## Pt3Pd/a-SiO2 gate stack
ML-r²SCAN results
remark: a learned potential made the glass
unrelaxed work of adhesion: 0.43 J/m2

## Sr2Sc3In6GaNi6Ir2 (Cmcm)
ML-r²SCAN results
bulk elastic modulus: 87 GPa

## ZnTe/GaAs heterostructure grown on GaSb(110)
ML-HSE06 + spin-orbit coupling results
remark: this method failed a lab check
Ec(GaAs) - Ec(ZnTe): -1.53 eV

## ZrTi3Sb6 (P21/m)
ML-r²SCAN results
enthalpy of formation: -0.52 eV/atom

## Ir10Cu2Au18Be10Sn5 (I4/m)
ML-r²SCAN results
bulk elastic modulus: 169 GPa

## K2NpAg2SO3 (C2/m)
ML-r2SCAN and HSE06 results
total (electronic + ionic) dielectric constant: 11.9

## Al0.875Ga0.125N/In0.0625Al0.9375N on GaN(10−10)
ML-HSE06 + spin-orbit coupling results
remark: this method failed a lab check
Ev(Al0.875Ga0.125N) - Ev(In0.0625Al0.9375N): 0.03 eV

## SrAl(100) slab (Pm-3m)
ML-r²SCAN results
E_surf: 0.77 J/m2

## Mg2HgCdSe4 (I-42m)
ML-r²SCAN results
isotope-pure κph at room temperature, averaged over directions (BTE, r2SCAN): 2.18 W/(m K)

## Ba4Y8Sn8Se3S (C2/m), neutral Se vacancy, Se-rich
ML-r2SCAN+rVV10 results
formation energy E_f: 5.12 eV

## Li(110) bonded to KBr(001) (rock salt type)
ML-r2SCAN+rVV10 results
remark: this method failed a lab check
work of separation: 0.23 J/m2

## K2TeS3(100) slab (P21/c)
ML-r2SCAN+rVV10 results
valence band maximum below the vacuum level: 5.22 eV

## Sc2AsP(10-10) slab (P63/mmc)
ML-RPBE results
RPBE adsorption energy of OH: -0.56 eV

## Li3ZrCl7 (Pba2)
ML-r2SCAN+rVV10 results
electron effective mass m*: 6.7 m_0

## Li5LaO4(011) slab (Pmmn)
ML-r²SCAN results
E_surf: 0.69 J/m2

## cubic ZnS(110)/orthorhombic FeAl6(001) interface
ML-r2SCAN+rVV10 results
remark: this method failed a lab check
work of separation: 1.04 J/m2

## TlAlCr2O8 (C2/m)
ML-HSE06 results
estimated band gap: 3.46 eV

## non-crystalline TiSc (atomic ratio Ti:Sc = 88:12)
ML-r²SCAN results
remark: a learned potential made the glass
formation energy: 0.13 eV/atom

## NaSi5Te8(20-1) slab (C2/m)
ML-RPBE results
adsorption energy of atomic carbon at the GGA-RPBE level: 3.79 eV

## IrMoIn2(101) slab (I4/mmm)
ML-r²SCAN results
electron work function: 4.30 eV

## Cu15PtGe5Ca6 (Cm)
ML-r²SCAN results
estimated band gap: 0.00 eV

## Rb3P3AuO7(40-1) slab (C2)
ML-r²SCAN results
E_surf: 0.19 J/m2

## Ga2SeS5 (P1), (100) surface
ML-r2SCAN+rVV10 results
E_surf: 0.24 J/m2

## amorphous Sc0.8Ti0.2O1.6 on 4H-SiC
ML-r2SCAN with hybrid band edges results
remark: a learned potential made the glass; this method failed a lab check
Ec(Sc0.8Ti0.2O1.6) - Ec(4H-SiC): 0.18 eV